Values estimated by a neural network for materials that may not exist (not calculations).

ML-r²SCAN predicts that ZrVRuFe (space group F-43m) has an average volume per atom of 15.0 Å³/atom.

ML-r2SCAN+rVV10 shifted to the HSE06 gap gives Mo3Se2O4 (space group P3m1) a zero-frequency electronic birefringence Δn(0) of 0.83.

ML-r2SCAN+rVV10 predicts that La7GaHg2As6P5 (space group Cm) has a 33 component of the elastic stiffness tensor in Voigt notation of 115 GPa.

ML-r2SCAN shifted to the HSE06 gap gives Mg2BiInO6 (space group R-3) a zero-frequency electronic birefringence Δn(0) of 0.041.

ML-r2SCAN with HSE06 band edges predicts that the H_i defect in Sr3W2O9 (space group C2/c) (at the chemical potential limit most favorable to the defect) (remark: further charges may be stable) has a ΔE_f(q = -1) with the Fermi energy at the VBM of 5.49 eV.

ML-r²SCAN gives Y5Ge2Bi (space group I4/mcm) a transverse sound velocity of 2.44 km/s.

ML-r²SCAN gives F2RhGe2 (space group C2/m) a real dielectric function ε_1(633 nm) of 6.7.

ML-r²SCAN predicts that Zr3Bi2Sb (space group P4mm) has a net magnetization of 0.000 μB/atom.

ML-r²SCAN predicts that SrMg2In5 (space group I4/mmm) (remark: probably metallic, and in good metals electrons carry most of the heat) has a minimum lattice contribution to the thermal conductivity of 0.470 W/m·K.

ML-r²SCAN predicts that TmCa (space group R3m) (remark: 4f moments left out) has a net magnetization of 0.002 μB/atom.

ML-r²SCAN predicts that BaMg6Hg3O13 (space group P1) has a maximum longitudinal phonon frequency at the Gamma point of 743 1/cm.

ML-r²SCAN predicts that La8Al3Ni9 (space group P21) has a Drude plasma energy (maximum over directions) of 2.03 eV.

ML-r²SCAN gives Cu2MgAu (space group P4/mmm) a Fermi-level density of states of 0.283 per eV per atom.

ML-r2SCAN shifted to the HSE06 gap gives BaAl2F8 (space group P-1) a refractive index extrapolated to infinite wavelength of 1.455.

ML-r2SCAN+rVV10 and r2SCAN predicts that Sr2Ca3Br10 (space group P1) has a centre of the most intense infrared absorption band of 177 1/cm.

ML-r2SCAN+U shifted to the HSE06 gap gives Sr2ZnF6 (space group P21/c) an Abbe number of 103.

ML-r2SCAN+rVV10 and r2SCAN predicts that SrMg3S4 (space group P63/mmc) has a polaron binding energy for electrons of 81 meV.

ML-r²SCAN gives Tm12Ti6Zn2CoGe6 (space group P4/mmm) a Fermi-level density of states of 0.474 per eV per atom.

ML-r²SCAN gives Ta2NbMo (space group Fm-3m) a mass density of 13.3 g/cm3.

ML-r2SCAN with HSE06 band edges predicts that the O-terminated diamond(111)–HfGe2 interface (remark: this method failed a lab check) has a p-type Schottky barrier height of 1.76 eV.

ML-r2SCAN and r2SCAN+rVV10 gives Sr2SiSe2S2 (space group Ama2) an electronic zero-frequency reflectivity R(0) of 0.138.

ML-r2SCAN+rVV10 predicts that RbTa8Ru4S2 (space group P1) has an average volume per atom of 19.1 Å³/atom.

ML-r²SCAN gives V2Ag3 (space group I4/mmm) an imaginary part of the interband dielectric function at 0.75 eV of 46.4.

ML-r2SCAN+rVV10 predicts that glassy Te-Se-Si (31 at.% Se and 19 at.% Si, balance Te) (remark: a learned potential made the glass) has a mean coordination number of 2.4.